CsAlBr3 in I4/mmm, No. 139 | ML-r²SCAN and r²SCAN+rVV10 | electronic permittivity 3.10
Hg2CuGe2O7 in P-421m, No. 113 | ML-HSE06 | electronic permittivity 3.65
Zn2Cd2In5SbSe10 in P21, No. 4 | ML-r2SCAN | electronic permittivity by r2SCAN 7.54
Mn2Fe(CN)6 in P-31m, No. 162 | ML-HSE06 | electronic permittivity 3.46